Task: estimate the ML-r²SCAN result for amorphous Cr61C22P17 (remark: a learned potential made the glass).
Answer: avg. bond length 2.438 angstrom